ScTe2Br5 (space group C2/m), (31-1) surface by ML-r²SCAN+rVV10 -> E_surf 0.2 J m⁻²
CsBeCrS3 (space group Cmcm), S on Cr's site by ML-r²SCAN with HSE06 band edges (remark: further charges may be stable) -> acceptor ionization energy (1-/0) 1.3 eV
KTaxSb1−xO3 (x = 0.5)/BaxCa1−xSnO3 (x = 0.5) on KTa0.25Nb0.75O3(001) by an ML model of a dielectric-dependent hybrid with spin–orbit coupling (remark: this method failed a lab check) -> conduction band lineup (Ba0.5Ca0.5SnO3 measured from KTa0.5Sb0.5O3) -0.9 eV
hexagonal CaCuP (space group P63/mmc, #194), interstitial H atom by ML-DFT-HSE06 (remark: further charges may be stable) -> acceptor ionization energy (1-/0) 0.0 eV
amorphous SiO2/HfO2 with a mixed-oxide dipole layer (75% Cs, 25% Mg) by ML-DFT-r2SCAN (remark: a learned potential made the glass; this method failed a lab check; the HfO2 is largely crystalline) -> threshold voltage shift ΔVth -1.87 V
Os3Ni gate on a-ZrO2, with 7 O/nm² at the interface by ML-DFT-r2SCAN (remark: a learned potential made the glass; this method failed a lab check) -> Φm,eff 5.2 eV
ScPt(110) on a ZnGa2O4(100) substrate by ML-r²SCAN+rVV10 with HSE06 band edges (remark: this method failed a lab check) -> n-type SBH 0.5 eV
majindeite (Mg2Mo3O8) by ML-r²SCAN+U -> direction-averaged coefficient of linear thermal expansion (CLTE) at room temperature 5 10⁻⁶/K